Neural-network predictions for known or invented materials.

Ba₂Cu₂HfS₅ (barium copper hafnium sulfide) in C2/m, (0 0 1) facet, from the bulk band edges; ML-r2SCAN+rVV10; ionization energy: 4.43 eV